Estimates for ideal, clean interfaces

I4/mmm ZrAl3(001) on Pm-3m YAg(110) | ML-r²SCAN+rVV10 | work of separation: 2.46 J/m²
Fm-3m LaTe(100) on Im-3m Nb(110) | ML-r²SCAN+rVV10 | work of separation: 1.84 J/m²
P42/mnm MgSb2O6(001) on P42/mnm SnO2(100) | ML-r²SCAN+rVV10 | work of separation: 1.4 J/m²
Be(0001) coating on wurtzite-structured ZnO(11−20) | ML-r²SCAN+rVV10 (remark: this method failed a lab check: a work of adhesion's change between two substrates) | work of separation: 1.82 J/m²
Fm-3m CaF2(111) on I4/mmm K2MgH4(001) | ML-r²SCAN+rVV10 | work of separation: 0.25 J/m²
Fm-3m Fe3Al(100) on R-3m Ba3As2O8(0001) | ML-r²SCAN+rVV10 (remark: this method failed a lab check: work of separation) | work of separation: 0.58 J/m²
Pm-3m ZrIr3(100) on Pnma CaZrO3(010) | ML-r²SCAN+rVV10 (remark: this method failed a lab check: work of separation) | work of separation: 2.64 J/m²
Na(110) coating on Si-terminated X1 oxyorthosilicate-structured La2SiO5(010) | ML-r²SCAN+rVV10 (remark: this method failed a lab check: a work of adhesion's change between two substrates) | work of separation: 0.62 J/m²
Pnma PtSi(100) on Cmcm HfSi2(001) | ML-r²SCAN+rVV10 | work of separation: 2.7 J/m²
CuAu(101) on WB(112) (α-MoB structure) | ML-r²SCAN+rVV10 (remark: this method has passed no lab check, and failed one on pairs that react) | work of separation: 3 J/m²
P63/mmc V2AlC(0001) on P63mc ZnS(0001)A [4H polytype] | ML-r²SCAN+rVV10 (remark: this method failed a lab check: work of separation) | work of separation: 2.13 J/m²
I-4 ZnGa2Te4(100) on Fm-3m MgO(100) | ML-r²SCAN+rVV10 | work of separation: 0.23 J/m²